formula & space group & functional & static refractive index n(0) \\
\hline
N2NbOY & #1 & ML-r²SCAN shifted to the HSE06 gap & 2.74 \\
La4Nb3O44Ti4V9 & #2 & ML-r²SCAN shifted to the HSE06 gap & 2.13 \\
Mg2Zn2GeSe4 & P3m1 & ML-r²SCAN+rVV10 shifted to the HSE06 gap & 2.66 \\
GaPd2SbZr2 & #122 & ML-r²SCAN shifted to the HSE06 gap with spin–orbit coupling & 4.31 \\
GePbSeTe & #8 & ML-r²SCAN+rVV10 shifted to the HSE06 gap & 4.45 \\
Ba2CuH4N8O2 & #2 & ML-r²SCAN+rVV10 shifted to the HSE06 gap & 1.83 \\
ILiO6Sr2 & #12 & ML-r²SCAN shifted to the HSE06 gap & 1.83 \\
C14H14P2In2S2 & #2 & ML-r²SCAN+rVV10 shifted to the HSE06 gap & 1.96 \\
C7H20ClO2AsGe2 & P-1 & ML-r²SCAN+rVV10 shifted to the HSE06 gap & 1.67 \\
Li2TcI6 & R-3 & ML-r²SCAN+rVV10 shifted to the HSE06 gap & 2.53 \\
F4PdRb2 & #123 & ML-r²SCAN+rVV10 shifted to the HSE06 gap & 1.497 \\
KNaO6P2 & #15 & ML-r²SCAN shifted to the HSE06 gap & 1.512 \\
Cl3FrHg & #221 & ML-r²SCAN shifted to the HSE06 gap & 2.02 \\
AgLiPuS2ScSe2 & #2 & ML-r²SCAN+rVV10 shifted to the HSE06 gap & 2.58 \\
C14H14FN3 & P-1 & ML-r²SCAN+rVV10 shifted to the HSE06 gap & 1.80 \\
C12H9FO3Se2 & #2 & ML-r²SCAN+rVV10 shifted to the HSE06 gap & 1.89 \\
AcAl2N4P & #121 & ML-r²SCAN shifted to the HSE06 gap with spin–orbit coupling & 2.32 \\
Cs2GaP2Rb & #72 & ML-r²SCAN+rVV10 shifted to the HSE06 gap & 2.53 \\
AgBO2 & C2/c & ML-r²SCAN+rVV10 shifted to the HSE06 gap & 1.89 \\
BiGaLaO6Zn & #7 & ML-r²SCAN+U shifted to the HSE06 gap & 2.45 \\
Cl6K3MnNa & #147 & ML-r²SCAN+U+rVV10 shifted to the HSE06 gap & 1.62 \\
Ca2Sn & #225 & ML-r²SCAN shifted to the HSE06 gap & 3.23 \\
AlI4Rb & #82 & ML-r²SCAN+rVV10 shifted to the HSE06 gap & 1.85 \\
Ra2Co2O3 & C2/m & ML-r²SCAN shifted to the HSE06 gap & 2.27 \\
K4O6TiZr & #14 & ML-r²SCAN shifted to the HSE06 gap & 1.77 \\
Na3Ac2RbS6 & C2/m & ML-r²SCAN+rVV10 shifted to the HSE06 gap & 2.07 \\
GeSb2Sr5 & #62 & ML-r²SCAN+rVV10 shifted to the HSE06 gap & 3.24 \\
Ba3La4O7Te2 & #2 & ML-r²SCAN+rVV10 shifted to the HSE06 gap & 2.21 \\
Cl3CsLiRb & #63 & ML-r²SCAN+rVV10 shifted to the HSE06 gap & 1.587 \\
Ag2O2SiTe & #36 & ML-r²SCAN+rVV10 shifted to the HSE06 gap & 2.40 \\
O3SrTi & #194 & ML-r²SCAN shifted to the HSE06 gap & 2.16 \\
CaCl24K8Pb7 & #221 & ML-r²SCAN+rVV10 shifted to the HSE06 gap & 1.83 \\